# Values estimated by a neural network for possibly hypothetical materials (not simulated directly)

ML-r2SCAN+rVV10 predicts that At3Ba7La7Pd7Y2 (space group C2) has a vibrational free energy (100 K) of 3 meV/atom. ML-r2SCAN predicts that ordered Y2Be2Sn0.5Ge0.5O7 (space group P-421m) has a vibrational free energy (100 K) of 81 meV/atom. ML-r2SCAN gives ClO4PrYb2 (space group P4/mmm) a vibrational free energy (100 K) of 47 meV/atom. ML-r2SCAN gives Cr3Mn3C (space group Fd-3m) a vibrational free energy (100 K) of 46 meV/atom. ML-r2SCAN predicts that Ag2La (space group Imma) has a vibrational free energy (100 K) of 6 meV/atom. ML-r2SCAN predicts that B2FLaO4 (space group P-1) has a vibrational free energy (100 K) of 99 meV/atom. ML-r2SCAN predicts that Ba3InP3 (space group Pnma) has a vibrational free energy (100 K) of 19 meV/atom. ML-r2SCAN+U predicts that F2GeO4V2 (space group Pnma) has a vibrational free energy (100 K) of 71 meV/atom. ML-r2SCAN gives B3InSb4 (space group P-43m) a vibrational free energy (100 K) of 48 meV/atom. ML-r2SCAN+rVV10 gives SeSnY2 (space group I-42d) a vibrational free energy (100 K) of 19 meV/atom. ML-r2SCAN+rVV10 gives Al4Ba5S7Te4 (space group Imm2) a vibrational free energy (100 K) of 27 meV/atom. ML-r2SCAN gives CaO4Y2 (space group C2/m) a vibrational free energy (100 K) of 56 meV/atom.